Rough figures, taken from calculations and perturbed at random

## HfO2 (Pca21), N on O's site next to Y on Hf's site
approximate HSE results
binding energy (positive if they attract) (Fermi level at mid-gap): -0.48 eV

## 2H-aluminum nitride, H-Ge pair (H_i–Ge_Al)
approximate HSE results
transition level below conduction band (+2/0): 3 eV

## α-alumina (R-3c, #167), vacancy-C pair (V_Al–C_Al)
approximate HSE results
transition level above valence band (+1/0): 0.97 eV

## α-gallium nitride, F-B pair (F_N–B_Ga)
approximate HSE results
transition level above valence band (+2/0): 3.17 eV

## A-type lanthanum oxide, vacancy-vacancy pair (V_O–V_La)
approximate HSE results
binding energy (positive if they attract) (v_La(-3) + v_O(0) → v_La–v_O(-3)): -0.32 eV

## 4H-silicon carbide, Si-Sc pair (Si_C–Sc_Si)
approximate HSE results
binding energy (positive if they attract) (Sc_Si(0) + Si_C(+1) + 2 h⁺ → Sc_Si–Si_C(+3)): 3.51 eV

## HfZrO4 (Pc), F on O's site next to W on Hf's site, an ordered alloy
approximate HSE results
binding energy (positive if they attract) (F_O(+1) + W_Hf(0) → F_O–W_Hf(+1)): -0.06 eV